Estimated by a model fitted to DFT

1. PrMg(111)/AlAsO₄(0001) interface: estimated r2SCAN+rVV10 (remark: this method failed a lab check: work of separation) work of separation (WoS) 2.7 J m⁻²
2. CaZrO₃(100)/Ga₂Se₃(010) interface: estimated r2SCAN+rVV10 work of separation (WoS) 1 J m⁻²
3. Im-3m Mo(110) on Pnnm FeAs2(001): estimated r2SCAN+rVV10 (remark: this method failed a lab check: work of separation) work of separation (WoS) 3.7 J m⁻²
4. Zn(0001)/InSe(0001) [P6̄m2] interface: estimated r2SCAN+rVV10 (remark: this method failed a lab check: work of separation) work of separation (WoS) 0.3 J m⁻²
5. Pd(111)/tetragonal MoO₂(001) interface: estimated r2SCAN+rVV10 work of separation (WoS) 2.1 J m⁻²
6. GaP(110)/TmNiSb(110) interface: estimated r2SCAN+rVV10 work of separation (WoS) 1.6 J m⁻²
7. Pm-3m MgAg(111) on P6422 TaSi2(0001): estimated r2SCAN+rVV10 work of separation (WoS) 2.5 J m⁻²
8. R-3m Y2C(10-14) on Im-3m K(110): estimated r2SCAN+rVV10 work of separation (WoS) 0.5 J m⁻²
9. Pbcn W2C(010) on P212121 Ag2SiO3(010): estimated r2SCAN+rVV10 (remark: this method failed a lab check: work of separation) work of separation (WoS) 3.3 J m⁻²
10. MnPd(001)/Ti(101̄0) interface: estimated r2SCAN+rVV10 work of separation (WoS) 4.4 J m⁻²
11. PtIn₂(111)/TiO₂(101) [P4₂/mnm] interface: estimated r2SCAN+rVV10 (remark: this method failed a lab check: work of separation) work of separation (WoS) 0.7 J m⁻²
12. Cr₂AlC(0001)/BaNb₄O₆(001) interface: estimated r2SCAN+rVV10 work of separation (WoS) 2.1 J m⁻²
13. PtSn₂(111)/SrZrN₂(101̄4) interface: estimated r2SCAN+rVV10 (remark: this method failed a lab check: work of separation) work of separation (WoS) 0.9 J m⁻²
14. Ti₂O(101̄0)/Ag₂SO₄(001) interface: estimated r2SCAN+rVV10 (remark: this method failed a lab check: work of separation) work of separation (WoS) 3.4 J m⁻²
15. I4/mcm W2B(001) on P63/mmc RhTe(10-10): estimated r2SCAN+rVV10 work of separation (WoS) 3.6 J m⁻²
16. PaN(100)/SrMg₂N₂(101̄1) interface: estimated r2SCAN+rVV10 (remark: this method failed a lab check: work of separation) work of separation (WoS) 1.7 J m⁻²
17. YIr₂(111)/Re(101̄0) interface: estimated r2SCAN+rVV10 work of separation (WoS) 4.6 J m⁻²
18. SrHg(100)/MoB₂(011̄2) interface: estimated r2SCAN+rVV10 work of separation (WoS) 2.1 J m⁻²
19. PtSb(101̄0)/CdAs₂(110) interface: estimated r2SCAN+rVV10 (remark: this method failed a lab check: work of separation) work of separation (WoS) 0.9 J m⁻²
20. ScN(100)/SrIn₂O₄(001) interface: estimated r2SCAN+rVV10 work of separation (WoS) 2.2 J m⁻²
21. LuS(100)/ZnGeN₂(100) interface: estimated r2SCAN+rVV10 (remark: this method failed a lab check: work of separation) work of separation (WoS) 2.4 J m⁻²
22. P63/mmc Zn(10-10) on Im-3m W(100): estimated r2SCAN+rVV10 work of separation (WoS) 3.6 J m⁻²
23. Fe₂B(001)/HfSi(110) interface: estimated r2SCAN+rVV10 work of separation (WoS) 3.6 J m⁻²
24. TiC(100)/Cu₂HgSiS₄(010) interface: estimated r2SCAN+rVV10 (remark: this method failed a lab check: work of separation) work of separation (WoS) 0.9 J m⁻²